Surrogate-model predictions for real and hypothetical materials (not calculations)

With ML-r2SCAN, we obtain for the BaZnIn (010) surface (Pbcm) a surface energy σ of 0.60 J m-2.
Calculations on Na4CdUO6 (C2/m) with ML-r²SCAN, quasi-harmonic to first order yield a direction-averaged linear expansion coefficient αL(300 K) computed with the r2SCAN functional of 18.9 ppm/°C.
Calculations on Cs2NpO2(SO4)2 (P21/c) with ML-r2SCAN yield a formation energy from the elements of -2.20 eV per atom.
With ML-DD-r²SCANH with spin-orbit coupling, we obtain for C24H26N8 (P-1) a predicted energy band gap of 4.92 eV.
Calculations on K2CdGeSe2S2 (Fmm2) with ML-HSE06+D3 yield a predicted energy band gap of 2.97 eV.
With ML-r²SCAN, quasi-harmonic to first order, we obtain for In3BiTe (P21/m) a direction-averaged linear expansion coefficient αL(300 K) computed with the r2SCAN functional of 17.0 ppm/°C.
With ML-r2SCAN, we obtain for Sn(BF4)F (P4/n) (remark: without LO-TO splitting) a highest Γ-point phonon frequency of 1051 1/cm.
Calculations on Mg26Zn13Se21S18 (R3m) with ML-r2SCAN yield a B0 of 59 GPa.
Calculations on an Al_i center in Rb3Al2Cd3Sb3As4 (C2/c) with ML-r²SCAN with HSE06 band edges (remark: further charges may be stable) yield a (0/−) CTL above the VBM of 1.06 eV.
Calculations on Zn(0001) on MgAl2O4(001) (spinel structure) with ML-r²SCAN+rVV10 with HSE06 band edges yield an electron Schottky barrier of 3.15 eV.
With ML-r²SCAN+rVV10, we obtain for a ferroelectric orthorhombic HfO2(110)/orthorhombic Ca2SnO4(010) junction (remark: this method failed a lab check) a work of separation W_sep of 2.47 J m-2.
Calculations on Sr2TiGa7Te5S9 (Cmc21) with ML-HSE06 yield a predicted energy band gap of 2.20 eV.
With ML-r²SCAN with HSE06 band edges, we obtain for Au on P's site in Ba3Sc2P4 (Pnna) (in the growth that favours it most) (remark: further charges may be stable) a formation energy (EF = Eg/2) of 1.27 eV.
Calculations on a Se_Br center in Nb3SBr7 (P3m1) with ML-HSE06 (remark: further charges may be stable) yield a (+/0) CTL above the VBM of 0.12 eV.
With ML-HSE06, we obtain for CoAlSe3 (P21/c) a predicted energy band gap of 1.22 eV.
With ML-r2SCAN, we obtain for the TiPt5Si (101) surface (P4/mmm) an electron work function of 4.86 eV.
With ML-r2SCAN, we obtain for the InCr2SbO6 (11-3) surface (Pc) a surface energy σ of 1.12 J m-2.
Calculations on NiAl(110) in contact with GeO2(0001) (quartz structure) with ML-r²SCAN+rVV10 with HSE06 band edges yield an electron Schottky barrier of 0.53 eV.
With ML-r²SCAN+rVV10, we obtain for the Sc2GaO4 (010) surface (P21/c) an ionization energy of 5.54 eV.
With ML-r²SCAN with HSE06 band edges, we obtain for 3C-SiC(110) covered by Co (remark: this method failed a lab check) an electron Schottky barrier of 0.62 eV.
With ML-r2SCAN, we obtain for Mg7Al3InNi4 (P4/mmm) a predicted energy band gap of 0.00 eV.
Calculations on amorphous Mo35Ba30La27B8 oxynitride with 41% N with ML-r²SCAN+rVV10 (remark: a learned potential made the glass) yield an E_form of -2.33 eV per atom.
Calculations on O2InOs (Fm-3m) with ML-r2SCAN yield a shear modulus of elasticity of 58 GPa.
With ML-r²SCAN+rVV10, we obtain for glassy Al0.77La0.23O0.879N0.414 (remark: a learned potential made the glass) a Young's modulus E of 134 GPa.
With ML-r2SCAN, we obtain for Zr2TcGa (Fm-3m) a shear modulus of elasticity of 46.8 GPa.
Calculations on the InBi3Se6 (10-3) surface (P21/m) with ML-r²SCAN+rVV10 yield a surface energy σ of 0.36 J m-2.
Calculations on GaTiOF5 (P1) with ML-r²SCAN and HSE06 yield a static dielectric constant ε0 of 8.3.
Calculations on Ba9Pu3TiS3O23 (P-1) with ML-r²SCAN+U yield a formation energy from the elements of -2.97 eV per atom.
Calculations on the (01-11) surface of Eu2ThNiB8W2 (P3m1) with ML-r2SCAN yield an electron work function of 3.27 eV.
With ML-r2SCAN, we obtain for the (001) surface of Cu3Pt (I-4m2) an electron work function of 4.75 eV.
Calculations on the junction between Al0.3125Ga0.6875Sb and Hg0.5625Cd0.4375S, strained to InP (001) with ML-HSE06 with spin–orbit coupling (remark: this method failed a lab check) yield a valence-band edge of the first layer above that of the second layer of 1.49 eV.
With ML-r²SCAN+U, we obtain for Sr4MgNp2TiO12 (P-1) a formation energy from the elements of -3.36 eV per atom.